ML-r²SCAN gives the GaN(0001)/Hf$_{2}$Ga interface an interface energy of -1.80 J/m².
ML-HSE06 + SOC gives the interface of CdTe$_{0.125}$S$_{0.875}$ with Al$_{0.8125}$Ga$_{0.1875}$As$_{0.75}$Sb$_{0.25}$, (001) orientation, at the in-plane lattice constant of InP (remark: this method failed a lab check) a hole barrier from the first layer into the second of -0.98 eV.